Surrogate-model predictions for possibly hypothetical materials (not simulated directly)

According to ML-r²SCAN+rVV10 with HSE06 band edges, trigonal CaMg₂Sb₂(0001) grown on rhombohedral Sb₂Te₃(0001) has a band offset VBM(CaMg₂Sb₂) − VBM(Sb₂Te₃) of 0.67 eV.

According to ML-r²SCAN with HSE06 band edges, SnP₃ on InGaP₂(001) (remark: this method failed a lab check) has an n-SBH of 0.77 eV.

At the ML-DFT-r2SCAN level, Mn₃Mg₂Al in Cmmm shows an E_f of -0.06 eV atom⁻¹.

At the ML-r²SCAN+rVV10 level, bilayer PdSe (remark: this method failed a lab check) shows a reversible work of separation per unit interface area of 0.573 J/m².